Estimated by a model fitted to DFT

Compound; Functional; Remark; Work of separation [J/m²]
BaSnO3(100) (Pm-3m) with a CoCr2O4(100) (Fd-3m) overlayer; ML-r2SCAN+rVV10; -; 2.01
MnO2(100) (P4_2/mnm) with a WTe2(001) (Pmn2_1) overlayer; ML-r2SCAN+rVV10; this method failed a lab check: work of separation; 0.5
GaGeTe(0001) (R-3m) with a PdTe2(0001) (P-3m1) overlayer; ML-r2SCAN+rVV10; this method failed a lab check: work of separation; 0.36
AuZn(111) (Pm-3m) with a ZrTe(11-20) (P-6m2) overlayer; ML-r2SCAN+rVV10; -; 1.75